Estimates for ideal, clean interfaces

Q: What does ML-r²SCAN+rVV10 give for LaCuO3 (11-20)/FePt (101)?
A: The ideal work of separation (W_sep) is 2.46 J m⁻².